Properties predicted by machine learning for known or invented materials

According to ML-r2SCAN, a NiTi electrode on HfO₂ (remark: a learned potential made the glass) has an unrelaxed W_sep of 3.4 J/m2. At the ML-r2SCAN level, Na₂PbCu(NO₂)₆ [Fmmm, no. 69] (remark: without LO-TO splitting) shows a top zone-centre optical mode of 1447 cm⁻¹. At the ML-r2SCAN+rVV10 level, a RbTmS₂ (101̄4)/C-type Nd₂O₃ (110) junction (remark: this method failed a lab check) shows an interfacial work of separation of 1.1 J/m2. According to ML-r2SCAN+rVV10, a GaF₃ (011̄2)/ZrSiO₄ (100) junction (remark: this method failed a lab check) has an interfacial work of separation of 1.4 J/m2. According to ML-HSE06 + spin-orbit coupling, Zn₀.₅₆₂₅Cd₀.₄₃₇₅Se/CdSe₀.₇₅Te₀.₂₅ on a (001) Zn₀.₁₂₅Cd₀.₈₇₅Se substrate (remark: this method failed a lab check) has a barrier height for electrons going from Zn₀.₅₆₂₅Cd₀.₄₃₇₅Se to CdSe₀.₇₅Te₀.₂₅ of -0.2 eV. According to ML-r2SCAN and HSE06, NaSiBO₄ [P1, no. 1] has an ε(0) of 6.0. At the ML model of a learned potential level, a-Al₀.₇₆Si₀.₁₇Y₀.₀₇O₁.₅₉ shows a density ρ of 3.0 g/cc. According to ML-r2SCAN+rVV10 with HSE06 band edges, Na(110) on ZrO2(001) (baddeleyite structure) has a Schottky barrier Φn of 0.5 eV. At the ML-r2SCAN level, the (101̄3) facet of Lu₃Cu₂Ru₆Au₅ [P6̄m2, no. 187] shows a γ_surf of 1.6 J/m2. According to ML-r2SCAN, KSrAsO₄·8H₂O [I4₁md, no. 109] (remark: without LO-TO splitting) has a top zone-centre optical mode of 3652 cm⁻¹. According to ML-r2SCAN with HSE06 band edges, Na on Ca's site in BaSr2CaO4 [P21/c] (in the growth that favours it most) (remark: further charges may be stable) has a formation energy with the Fermi level at midgap of -0.7 eV. At the ML-r2SCAN level, Si3P2H6 [I213] shows an effective mass of holes of 3.2 m_e. At the ML-r2SCAN level, BaSc₇SnBi₂Mo [P6̄2m, no. 189] shows a Drude plasma frequency of 1.7 eV. At the ML-PBEsol level, the (011̄3) facet of CrTiTc [P3m1, no. 156] shows a γ_surf of 3.1 J/m2. According to ML-r2SCAN+rVV10, a WC (112̄0)/AgGaS₂ (101) junction (remark: this method failed a lab check) has an interfacial work of separation of 2.1 J/m2. According to ML-HSE06, KAl(AsO4)F [C2/c] has an electronic dielectric constant of 2.5.